ML-DFT (r2SCAN) predicts that PtCu4Se3 [I4/mmm, no. 139] has a DOS at the Fermi level (SOC included) of 0.411 per eV per atom.